{"compound": "uranium vanadium tin oxide UVSn2O8", "space_group": "C2/c", "system": "Ge substitutional on Sn", "method": "ML-HSE06 hybrid DFT", "remark": "further charges may be stable", "transition level above valence band (0/-1) [eV]": 1.9}
{"compound": "ordered Cd0.75Zn0.25Te", "space_group": "I-42m", "system": "Te antisite on the Cd site", "method": "ML-r2SCAN+rVV10 with HSE06 band edges", "remark": "further charges may be stable", "transition level above valence band (0/-1) [eV]": 1.4}
{"compound": "lanthanum copper gallium sulfide La2CuGaS5", "space_group": "Cmc21", "system": "vacant Cu site", "method": "ML-HSE06 hybrid DFT", "remark": "further charges may be stable", "transition level above valence band (0/-1) [eV]": 0.1}
{"compound": "AlN", "space_group": "P63mc", "system": "Ti on Al's site", "method": "ML-r2SCAN with HSE06 band edges", "remark": "further charges may be stable", "transition level above valence band (0/-1) [eV]": 5.1}
{"compound": "ZnSnO3", "space_group": "R-3", "system": "N on O's site", "method": "ML-r2SCAN with HSE06 band edges", "remark": "further charges may be stable", "transition level above valence band (0/-1) [eV]": 2.3}
{"compound": "zinc titanium oxide Zn6TiO8", "space_group": "Fm-3m", "system": "Li substitutional on Zn", "method": "ML-HSE06 hybrid DFT", "remark": "further charges may be stable", "transition level above valence band (0/-1) [eV]": 0.2}
{"compound": "yttrium lanthanum oxide Y3LaO6", "space_group": "Ia-3", "system": "Ni substitutional on La", "method": "ML-r2SCAN with HSE06 band edges", "remark": "further charges may be stable", "transition level above valence band (0/-1) [eV]": 1.7}
{"compound": "ZnAl2TiN4", "space_group": "Pc", "system": "Ru on Zn's site", "method": "ML-HSE06 hybrid DFT", "remark": "further charges may be stable", "transition level above valence band (0/-1) [eV]": 3.5}